Compound  Symmetry  Functional  Remark  Result
WSi2N4 monolayer/TaN (110)  -  ML-r²SCAN+rVV10  -  energy per unit area to separate the interface into unrelaxed slabs 1.11 J/m^2
PdCo(10-10)  P6_3/mmc  ML-DFT-r2SCAN  -  electron work function 4.79 eV
a-Ga41Ge16Se43 (at.%)  -  ML-r²SCAN+D3  a learned potential made the glass  estimated Eg excluding tail states 1.73 eV
amorphous W56Si44 oxide  -  ML-r²SCAN+rVV10  a learned potential made the glass  ΔEf -2.47 eV/atom
Fm-3m Cu (100) on Pm-3m YPd3 (100)  -  ML-r²SCAN+rVV10  this method failed a lab check  work of separation W_sep 3.42 J/m^2
TlHF2  I4/mcm  ML-DFT-r2SCAN  -  estimated band-gap energy 3.67 eV
Ru dissolved in Rh at 900 K  -  ML-DFT-r2SCAN  -  Gibbs free energy of grain boundary segregation -0.10 eV
B6H6KN5  Pmmn  ML-DFT-HSE06  -  ε∞ 2.75